Q: What does ML-r2SCAN+rVV10 give for Sc12Mn3Nb2Se14 in P4mm?
A: The shear modulus G is 50 GPa.

Task: estimate the ML-r²SCAN result for hexagonal TbCo3Ga2 in No. 191.
Answer: heat of formation -0.30 eV/atom

Q: What does ML-r²SCAN give for monoclinic Ca2YTaO6 in No. 14?
A: The shear modulus G is 85 GPa.

Q: What does ML-r²SCAN give for monoclinic AgAu2TaSe4 in No. 4?
A: The electronic contribution to the dielectric constant from r2SCAN is 7.11.